crystal & symmetry & system & method & migration barrier [eV] \\
\hline
Al2Se3 & Fddd, no. 70 & v_Se migration, ion charge: -2, path: the easiest & ML-HSE06 on a learned potential's paths & 1.42 \\
Tl3BiO6 & R-3, no. 148 & v_O migration, ion charge: -2, path: the easiest & ML-HSE06 on a learned potential's paths & 0.75 \\
wurtz-stannite Ag2CdSnS4 & - & Ag interstitial migration, ion charge: 1, path: the easiest & ML-r²SCAN on a learned potential's paths & 0.18 \\
Mn3Rh13 & Amm2, no. 38 & Rh interstitial migration, path: the easiest & ML-r²SCAN on a learned potential's paths & 0.69 \\
Zn2ZrO4 & Imma, no. 74 & v_Zn migration, ion charge: 2, path: the easiest & ML-r²SCAN on a learned potential's paths & 0.33 \\
Fe2Ti2O7 & Fdd2, no. 43 & v_Fe migration, ion charge: 2, path: the easiest & ML-HSE06 on a learned potential's paths & 1.33 \\
As3Ag & Pm-3m & As migration by the interstitial mechanism, path: the easiest & ML-r²SCAN on a learned potential's paths & 0.29 \\
SrWO4 & I4_1/a, no. 88 & Sr interstitial migration, ion charge: 2, path: the easiest & ML-HSE06 on a learned potential's paths & 0.37 \\
Ta2O5 & C2/c & O migration by the vacancy mechanism, charge: -2, path: the easiest & ML-r²SCAN on a learned potential's paths & 1.32 \\
CdTi2O5 & C2/c, no. 15 & v_Cd migration, ion charge: 2, path: the easiest & ML-r²SCAN on a learned potential's paths & 1.39 \\
La2O3 & Ia-3, no. 206 & v_La migration, ion charge: 3, path: the easiest & ML-HSE06 on a learned potential's paths & 2.11 \\
MgTiN2 & Pna21 & Mg migration by the vacancy mechanism, charge: 2, path: the easiest & ML-r²SCAN on a learned potential's paths & 1.10 \\